Estimated by a model fitted to DFT

According to estimated HSE, Cd on Zn's site next to a vacancy of Zn in wurtzite ZnO [P63mc] (remark: shallow levels aren't counted) has a transition level above valence band (+1/0) of 0.4 eV.
At the surrogate HSE level, Sr on Hf's site next to interstitial Li in HfZrO4 [Pc] (an ordered alloy) (remark: shallow levels aren't counted) shows a transition level above valence band (+2/+1) of 0.55 eV.
At the estimated HSE level, a P substitutional on N adjacent to a Sn substitutional on Si in disilicon dinitride oxide (Si$_2$N$_2$O) [Cmc2$_1$] (remark: shallow levels aren't counted) shows a transition level above valence band (+2/+1) of 0.67 eV.
According to ML-predicted HSE, an O substitutional on F adjacent to a Ti substitutional on Ca in calcium difluoride (CaF$_2$) [Fm$\bar{3}$m] (remark: shallow levels aren't counted) has a transition level above valence band (0/-1) of 7.24 eV.
At the ML-estimated HSE level, a Ta substitutional on Hf adjacent to the Fe interstitial in o-hafnium dioxide [Pca2$_1$] (remark: shallow levels aren't counted) shows a transition level above valence band (+3/+2) of 2.54 eV.
At the ML-estimated HSE level, an Ag substitutional adjacent to a lattice vacancy in carbon (C) [Fd$\bar{3}$m] (remark: shallow levels aren't counted) shows a transition level above valence band (-3/-4) of 5.05 eV.
At the ML-predicted HSE level, a P substitutional adjacent to a Pt substitutional in germanium (Ge) (remark: shallow levels aren't counted) shows a transition level above valence band (0/-1) of 0.45 eV.
At the surrogate HSE level, Y on Zr's site next to Zr on O's site in monoclinic ZrO2 [P21/c] (remark: shallow levels aren't counted) shows a transition level above valence band (-1/-2) of 4.79 eV.
At the estimated HSE level, a Hf substitutional on Cu adjacent to the Na interstitial in cuprite dicopper oxide (remark: shallow levels aren't counted) shows a transition level above valence band (+1/0) of 1.35 eV.
According to ML-predicted HSE, a Ba substitutional on B adjacent to a Nb substitutional on B in h-boron nitride [P6$_3$/mmc] (remark: shallow levels aren't counted) has a transition level above valence band (+2/+1) of 0.89 eV.
According to ML-estimated HSE, an Ag substitutional adjacent to the N interstitial in elemental silicon (Si) (remark: shallow levels aren't counted) has a transition level above valence band (+1/0) of 0.21 eV.
At the ML-HSE level, a C substitutional on O adjacent to a native O interstitial in alpha-aluminium oxide (remark: shallow levels aren't counted) shows a transition level above valence band (+2/+1) of 3.01 eV.